Surrogate-model predictions

| formula | symmetry | system | method | remark | result |
|---|---|---|---|---|---|
| ferroelectric orthorhombic hafnium dioxide | - | complex formed by a silver-on-hafnium substitution and a fluorine-on-oxygen substitution | surrogate HSE06 | shallow levels aren't counted | transition level ε(-4/-2) measured from the VBM 5.76 eV |
| wurtzite AlN | P63mc | Li on Al's site next to Mn on Al's site | ML-HSE06 | shallow levels aren't counted | transition level ε(-2/-1) measured from the VBM 2.42 eV |